Estimates for ideal, clean interfaces

LiPd (0001) on top of Pd$_{3}$Te$_{2}$ (010) by estimated r2SCAN+rVV10 → interfacial work of separation 2.32 J m⁻²
Hf$_{3}$Al$_{3}$C$_{5}$ (0001) on top of SrMg$_{2}$Bi$_{2}$ (0001) by estimated r2SCAN+rVV10 (remark: this method failed a lab check: work of separation) → interfacial work of separation 1.43 J m⁻²
SrGeTeO$_{6}$ (0001) on top of Fe$_{2}$O$_{3}$ (0001) by estimated r2SCAN+rVV10 → interfacial work of separation 1.32 J m⁻²
F-43m TiCoSb(110) on Fm-3m NaBr(110) by estimated r2SCAN+rVV10 → interfacial work of separation 1.06 J m⁻²
cubic TaN (100) on top of Lu$_{2}$Ti$_{2}$O$_{7}$ (110) by estimated r2SCAN+rVV10 (remark: this method failed a lab check: work of separation) → interfacial work of separation 1.45 J m⁻²
ZrB$_{2}$ (11-20) on top of NdTe (100) by estimated r2SCAN+rVV10 → interfacial work of separation 1.9 J m⁻²
Nb$_{3}$Pt (110) on top of Cu$_{3}$Au (110) by estimated r2SCAN+rVV10 → interfacial work of separation 4.21 J m⁻²
K (110) on an In$_{2}$O$_{3}$ (110) (bixbyite structure) substrate by estimated r2SCAN+rVV10 (remark: this method failed a lab check: a work of adhesion's change between two substrates) → interfacial work of separation 1.26 J m⁻²
TiAl$_{3}$ (112) on top of ZrSi (001) by estimated r2SCAN+rVV10 → interfacial work of separation 2.88 J m⁻²
FeRh (100) on top of LiZnN (100) by estimated r2SCAN+rVV10 (remark: this method failed a lab check: work of separation) → interfacial work of separation 2.93 J m⁻²
Fm-3m TiC(100) on Pm-3m ZrRh3(100) by estimated r2SCAN+rVV10 → interfacial work of separation 3.53 J m⁻²
LaBi (100) on top of Co$_{2}$MnSi (111) by estimated r2SCAN+rVV10 → interfacial work of separation 2.32 J m⁻²
P63/mmc PtSb(10-10) on Pm-3m NbIr3(100) by estimated r2SCAN+rVV10 → interfacial work of separation 3.11 J m⁻²
PrHg (100) on top of CuAu (101) by estimated r2SCAN+rVV10 → interfacial work of separation 2.59 J m⁻²
HfIr$_{3}$ (111) on top of V$_{2}$GaC (0001) by estimated r2SCAN+rVV10 → interfacial work of separation 6.56 J m⁻²
P42/mnm MgF2(110) on Fm-3m K2S(110) by estimated r2SCAN+rVV10 → interfacial work of separation 0.52 J m⁻²
LiCl (100) on top of NdOCl (001) by estimated r2SCAN+rVV10 → interfacial work of separation 0.21 J m⁻²
Cmc21 MoP2(010) on I4/mcm Zr2Ni(101) by estimated r2SCAN+rVV10 → interfacial work of separation 3.64 J m⁻²
Fm-3m YH2(111) on R-3m Cs2O(0001) by estimated r2SCAN+rVV10 (remark: this method failed a lab check: work of separation) → interfacial work of separation 0.32 J m⁻²
Ti(0001) on LiCl(001) (rock salt structure) by estimated r2SCAN+rVV10 (remark: this method failed a lab check: a work of adhesion's change between two substrates) → interfacial work of separation 0.57 J m⁻²
CuAl$_{2}$ (101) on top of CuAlS$_{2}$ (101) by estimated r2SCAN+rVV10 (remark: this method failed a lab check: work of separation) → interfacial work of separation 1.15 J m⁻²
P63/mmc Hf3Al3C5(0001) on P6/mmm LaCu2(0001) by estimated r2SCAN+rVV10 → interfacial work of separation 3.09 J m⁻²
NbIr$_{3}$ (100) on top of SrS$_{2}$ (112) by estimated r2SCAN+rVV10 (remark: this method failed a lab check: work of separation) → interfacial work of separation 2.57 J m⁻²
CuAl$_{2}$ (211) on top of TaN (10-11) [P-6m2] by estimated r2SCAN+rVV10 → interfacial work of separation 3.59 J m⁻²